# Estimates from a network trained on simulations for materials that may not exist (not calculations)

According to ML-DFT-r2SCAN, Mg14HfSb (Amm2) has a density of states at the Fermi level of 0.424 per eV per atom.

At the ML-DD-RSH-CAM level, a ruthenium-for-iridium substitution in Ir$_2$S$_3$ (diiridium trisulfide) (P$\bar{1}$) (remark: further charges may be stable) shows a (0/−) thermodynamic transition level below the conduction band edge of 0.71 eV.

At the ML-r2SCAN + SOC level, RbBaInF$_6$ (P$\bar{3}$1c) shows a band gap E$_g$ including spin-orbit coupling (r2SCAN) of 6.18 eV.

At the ML-DFT-r2SCAN level, TbIrIn$_5$ (P4/mmm) shows a solar absorptance of an opaque sample of 40.6 %.

According to ML-DD-r2SCANH with spin-orbit coupling, K2In4O7 (C2/c) has a bandgap difference (lowest direct − fundamental, DD-r2SCANH) of 0.020 eV.

At the ML-DFT-r2SCAN level, Ge$_5$CuGa$_2$ (Pbam) shows a density of states at the Fermi level of 0.209 per eV per atom.

According to ML-r2SCAN+rVV10, AgAl$_5$Te$_8$ (C2) has a splitting of the top two valence bands of 0.072 eV.

According to ML-r2SCAN+rVV10, NaCaAsO$_4$ (Cmcm) has a cohesive energy of 4.86 eV atom⁻¹.